Surrogate-model predictions for known or invented materials (not simulated directly):

Compound  Space group  Method  Log moment slope with log volume
Co5Ni4Pt19Y2  P4/mmm, no. 123  ML-DFT (r2SCAN)  0.5